Note: every value here is a machine-learned estimate of the named method's result; none was calculated or measured. Some random noise has been added.

The short answer is that the ML-estimated HSE06 binding energy of the added interstitial for a vacancy whose nearest neighbours include one P in silicon with the Mn interstitial attached (remark: all defects neutral) is 3.54 eV.
Going by ML-estimated HSE06, the binding energy for the O-on-As substitution and the W interstitial on neighbouring sites in BAs (F-43m) (remark: all defects neutral) should be about 2.58 eV.
[ML-estimated r2SCAN] The dopant segregation energy (positive if the dopant prefers the semiconductor interior to every interface site) for the RhGe (MnP type)/Ge(001) heterointerface hosting a single P atom replacing Ge (remark: an idealized interface) is -1.2 eV.
With exchange and correlation described by ML-estimated HSE06, the attachment energy (one extra neutral interstitial joining a neutral cluster, positive if bound) for germanium containing an extra Cl atom between lattice sites attached to the SeV complex is 2.5 eV.
Within ML-estimated HSE06, the binding energy (neutral pair relative to its separate neutral parts, positive if bound) for a single Mn interstitial immediately neighbouring S substituting for As in BAs (F-43m) comes to 0.8 eV.
The relaxed interfacial work of separation for an interface holding 3.2 atoms of N per square nanometre between Al(111) and V-ended VB2(0001) (aluminium diboride structure) (remark: this method has passed no lab check, and failed one on pairs that react), according to ML-estimated r2SCAN+rVV10, is 3.4 J/m2.
We consider the W_Ge substitutional defect and one Ag atom in an interstitial position in adjacent positions in the Ge (Fd-3m) lattice, for which the ML-estimated HSE06 pairing energy (isolated neutral defects minus neutral pair, positive if bound) is about 1.1 eV.
When a complex of an extra Zr atom between lattice sites and a single Ta atom replacing Si at nearest-neighbour separation in Si2N2O (Cmc21) (remark: all defects neutral) is treated with ML-estimated HSE06, the defect-defect binding energy is about 1.4 eV.
As for Sb at a site normally held by Ge with substitutional As on the Si site as its nearest neighbour in SiGe, ordered as zinc blende (the real alloy is random), the complex binding energy (sum of the two neutral formation energies minus that of the neutral pair) with ML-estimated HSE06 comes out at 0.42 eV.
For a single Na atom replacing Si directly beside interstitial S in Si, ML-estimated HSE06 gives the complex binding energy (sum of the two neutral formation energies minus that of the neutral pair) as 2.90 eV.
